Estimates from a network trained on simulations for real and hypothetical materials:

ML-r2SCAN + spin-orbit coupling run on K2Pb(SeO3)2 (R-3m) finished: r²SCAN energy gap with spin-orbit interaction = 3.3 eV